Calculated results with some random noise added

When the +2 state of the Ru interstitial in ZnO (wurtzite) is calculated with approximate r2SCAN (remark: At the highest saddle the closed shell isn't the lowest electronic state; If the spin changes on the way, to 4 unpaired electrons, the barrier in r2SCAN in the smaller cell could be as low as 1.13 eV; If the spin changes on the way, to 2 unpaired electrons, the barrier in r2SCAN could be as low as 1.01 eV; If the spin changes on the way, to 2 unpaired electrons, the barrier in HSE06 could be as low as 1.35 eV), the migration enthalpy (within the (0 0 1) plane) is 1.69 eV.
We ran approximate HSE06 on Pt(i) with charge 0 in rhombohedral LiTaO3 and found that its kinetic barrier to long-range diffusion (along [2 1 1]) is 0.6 eV.
We ran approximate r2SCAN on W in interstitial configuration carrying total charge +4 in In2O3 in Ia-3 (bixbyite) (remark: In r2SCAN a form with the displaced host atom further from the guest, or the host further rearranged, lies up to 1.2 eV below the lowest compact form; If the spin changes on the way, to 2 unpaired electrons, the barrier in r2SCAN could be as low as 1.58 eV; If the spin changes on the way, to 2 unpaired electrons, the barrier in HSE06 could be as low as 1.50 eV) and found that its migration barrier (in all three dimensions) is 1.76 eV.
We ran approximate HSE06 on interstitial B atoms [+3] in HfO2 (monoclinic) and found that its kinetic barrier to long-range diffusion (along [0 0 1]) is 0.7 eV.